| Crystal | Symmetry | Case | Method | Remark | Result |
|---|---|---|---|---|---|
| Be₃Sb₂Se₈ | C2/c | - | ML-r2SCAN0 | - | electronic permittivity 7.88 |
| Ti₆CoW₃O₂₀ | P4₂/mnm | - | ML-r2SCAN+U | - | estimated band gap 0.56 eV |
| PbSnO₃/CaHfO₃ heterostructure, (001) orientation, at the in-plane lattice constant of BaSn₀.₅Ge₀.₅O₃ | - | - | an ML model of a dielectric-dependent hybrid+SOC | this method failed a lab check | hole barrier from the first layer into the second 0.83 eV |
| CsKTlGaF6 | F-43m | - | ML-DD-r2SCANH with spin-orbit coupling | - | estimated band gap 8.26 eV |
| melt-quenched amorphous Ti₀.₅₂La₀.₃₁Hf₀.₁₇Ox | - | - | ML-DFT (r2SCAN) | a learned potential made the glass | static dielectric constant 25.1 |
| WFe₆N₄ | I4mm | - | ML-DFT (r2SCAN) | - | shear modulus 79 GPa |
| SrMg(CO₃)₂(112̄0) slab | R3̄ | from the bulk band edges | ML-hybrid DFT (HSE06) | - | ionization potential 7.74 eV |
| SnGeH₂O₅ | P2₁/m | - | ML-evGW0 | - | estimated band gap 5.83 eV |
| LiReO₄(001) slab | P1̄ | - | ML-DFT (r2SCAN) | - | surface energy 0.17 J/m² |
| In(SLi)S | Pc | - | ML-hybrid DFT (HSE06) | - | estimated band gap 3.18 eV |
| LaBiO₃ | R3c | - | ML-DFT (r2SCAN) | - | mean lattice thermal conductivity with one isotope of each element at 300 K by the Boltzmann equation in r2SCAN 2.43 W/(m K) |
| LaSc0.75Y0.25O3/PbSnO3 on SrSnO3(001) | - | - | an ML model of a dielectric-dependent hybrid+SOC | this method failed a lab check | hole barrier from the first layer into the second -0.59 eV |